Surrogate-model predictions

ML-r²SCAN+rVV10 predicts that P4/mmm CoPt(001) on Pmc21 InGaN2(010) [wurtzite (10-10)] (remark: this method failed a lab check: work of separation) has a work of separation of 2.69 J/m².
ML-r²SCAN+rVV10 gives a tetragonal V₈N(100)/cubic CuAu₃(100) junction a work of separation of 4.28 J/m².
ML-r²SCAN+rVV10 predicts that an orthorhombic Si₂N₂O(110)/orthorhombic KO(111) junction has a work of separation of 1.13 J/m².
ML-r²SCAN+rVV10 gives P63/mmc SrIn2P2(0001) on R-3m NaYS2(0001) a work of separation of 0.42 J/m².
ML-r²SCAN+rVV10 gives P-6m2 NbN(10-10) on F-43m ZnS(110) (remark: this method failed a lab check: work of separation) a work of separation of 0.35 J/m².
ML-r²SCAN+rVV10 gives an orthorhombic PtGe₂(010)/cubic ScAl₃(111) junction a work of separation of 2.21 J/m².
ML-r²SCAN+rVV10 gives a hexagonal Ti₃Se₄(101̄0)/cubic Ti₃InN(110) junction a work of separation of 2.63 J/m².
ML-r²SCAN+rVV10 gives Pm-3n Nb3Sn(110) on P63/mmc Er(0001) a work of separation of 3.25 J/m².
ML-r²SCAN+rVV10 gives a TiO₂(110) [P4₂/mnm]/tetragonal ZnF₂(100) junction a work of separation of 0.99 J/m².
ML-r²SCAN+rVV10 predicts that a rhombohedral As(0001)/cubic Sc₃InN(100) junction has a work of separation of 1.76 J/m².
ML-r²SCAN+rVV10 gives a hexagonal Ti₂GaC(0001)/orthorhombic YAlO₃(100) junction (remark: this method failed a lab check: work of separation) a work of separation of 2.72 J/m².
ML-r²SCAN+rVV10 predicts that a monoclinic Nb₂Se₃(101̄)/orthorhombic Ni₂Si(100) junction has a work of separation of 1.6 J/m².
ML-r²SCAN+rVV10 predicts that Cmcm ZrSi(111) on P6/mmm TiB2(0001) has a work of separation of 4.27 J/m².
ML-r²SCAN+rVV10 predicts that a tetragonal ScPO₄(100)/hexagonal WSe₂(0001) junction has a work of separation of 0.32 J/m².
ML-r²SCAN+rVV10 gives a tetragonal TeO₂(100)/tetragonal HfGeO₄(001) junction a work of separation of 0.42 J/m².
ML-r²SCAN+rVV10 gives a hexagonal NiAs(101̄1)/orthorhombic TaB(010) junction a work of separation of 4.6 J/m².
ML-r²SCAN+rVV10 gives a hexagonal CuS(0001)/cubic Au(110) junction a work of separation of 1.59 J/m².
ML-r²SCAN+rVV10 predicts that a cubic Mo(110)/cubic ScPtSb(110) junction (remark: this method failed a lab check: work of separation) has a work of separation of 3.61 J/m².
ML-r²SCAN+rVV10 gives a hexagonal Co(101̄0)/cubic Ag₂O(110) junction (remark: this method failed a lab check: work of separation) a work of separation of 2.77 J/m².
ML-r²SCAN+rVV10 predicts that a rhombohedral RhF₃(011̄2)/rhombohedral LaAlO₃(0001) junction has a work of separation of 2.1 J/m².
ML-r²SCAN+rVV10 predicts that a rhombohedral Bi₄Se₃(0001)/trigonal Ge₂As₂Te₅(0001) junction (remark: this method failed a lab check: work of separation) has a work of separation of 0.38 J/m².
ML-r²SCAN+rVV10 gives a tetragonal PbClF(001)/cubic RuSe₂(100) junction a work of separation of 0.89 J/m².
ML-r²SCAN+rVV10 predicts that I4/mcm Hf2Ge(211) on P63/mmc Lu(0001) has a work of separation of 3.02 J/m².
ML-r²SCAN+rVV10 predicts that a TiSi₂(001) [Fddd]/cubic BeTe(111)A junction (remark: this method failed a lab check: work of separation) has a work of separation of 1.41 J/m².
ML-r²SCAN+rVV10 predicts that Pm-3m Ni3Ge(110) on Fm-3m TiC(100) has a work of separation of 3.39 J/m².
ML-r²SCAN+rVV10 predicts that an orthorhombic Cu₃Al(001)/hexagonal MnTe(101̄2) junction (remark: this method failed a lab check: work of separation) has a work of separation of 1.49 J/m².
ML-r²SCAN+rVV10 predicts that the AgMg(110)–LaAlO₃(101̄4) (rhombohedral perovskite type) interface (remark: this method failed a lab check: a work of adhesion's change between two substrates) has a work of separation of 1.34 J/m².
ML-r²SCAN+rVV10 gives a cubic SmRh(111)/cubic NbRuSb(110) junction (remark: this method failed a lab check: work of separation) a work of separation of 3.07 J/m².
ML-r²SCAN+rVV10 gives Pnma ZrPtGe(001) on I41md TaP(103) a work of separation of 2.55 J/m².
ML-r²SCAN+rVV10 predicts that Pb(001) on AlF3(11−20) (rhombohedral trifluoride structure) (remark: this method failed a lab check: a work of adhesion's change between two substrates) has a work of separation of 0.27 J/m².
ML-r²SCAN+rVV10 predicts that an orthorhombic CuSe₂(010)/tetragonal CuAl₂(101) junction has a work of separation of 1.56 J/m².
ML-r²SCAN+rVV10 gives a cubic Co₂MnSi(110)/tetragonal TaNi₂(110) junction a work of separation of 4.43 J/m².